Crystal; Symmetry; Functional; Result
Li₂Al₂Se₃S; #5; ML-r²SCAN; average linear thermal expansivity at room temperature 9.4 ×10⁻⁶ K⁻¹
Fe₃Ir₁₅Pd₂Rh₅; #164; ML-r²SCAN; heat of formation -0.04 eV/atom